Surrogate-model predictions

| compound | method | remark | interface separation energy [J/m2] |
|---|---|---|---|
| In (101) (I4/mmm) on a Pd (111) (Fm$\bar{3}$m) substrate | ML-predicted r²SCAN+rVV10 | - | 3.28 |
| ZrTe (10$\bar{1}$0) (P$\bar{6}$m2) on a TlCl (100) (Pm$\bar{3}$m) substrate | ML-predicted r²SCAN+rVV10 | this method failed a lab check: work of separation | 0.29 |
| Tl (0001) (P6$_3$/mmc) on a RbErO$_2$ (0001) (R$\bar{3}$m) substrate | ML-predicted r²SCAN+rVV10 | this method failed a lab check: work of separation | 0.33 |
| I4/mmm NbPd3(001) on F-43m ZrCoBi(100) | ML-predicted r²SCAN+rVV10 | this method failed a lab check: work of separation | 3.48 |
| Hf$_2$Ge (101) (I4/mcm) on an Ir$_3$Si (001) (I4/mcm) substrate | ML-predicted r²SCAN+rVV10 | - | 4.91 |
| Imma BaAg2(112) on Fm-3m Cu(111) | ML-predicted r²SCAN+rVV10 | - | 1.99 |
| Fe$_3$Al (111) (Fm$\bar{3}$m) on a Ru$_5$Si$_3$ (010) (Pbam) substrate | ML-predicted r²SCAN+rVV10 | - | 4.42 |
| Hf$_5$Ge$_3$ (10$\bar{1}$1) (P6$_3$/mcm) on a NiAl (110) (Pm$\bar{3}$m) substrate | ML-predicted r²SCAN+rVV10 | - | 2.99 |